# Values estimated by a neural network for real and hypothetical materials (not first-principles results)

ML-PBE0 run on double perovskite Sr2GaTaO6 (Fm-3m) finished: electronic part of the relative permittivity (εel) = 3.9
ML-r²SCAN run on cesium hafnium oxide Cs2HfO3 (Cmc21) finished: r2SCAN high-frequency relative permittivity = 3.1
ML-r2SCAN and r2SCAN+rVV10 run on calcium aluminum gallium fluoride CaAl4Ga5F27 (C2/m) finished: electronic part of the relative permittivity (εel) = 2.1
ML-r²SCAN run on La3ScAlInO9 (P-1) finished: electronic part of the relative permittivity (εel) = 4.4
ML-r²SCAN run on terbium copper tin sulfide Tb3CuSnS7 (P63) finished: electronic part of the relative permittivity (εel) = 7.1
ML-r2SCANh run on GaCo2I3Cl6 (Pc) finished: electronic part of the relative permittivity (εel) = 4.0
ML-HSE run on Be3Zn2InS2N3 (Pc) finished: electronic part of the relative permittivity (εel) = 5.2
ML-r²SCAN run on Pa2SnO6 (P-1) finished: r2SCAN high-frequency relative permittivity = 5.6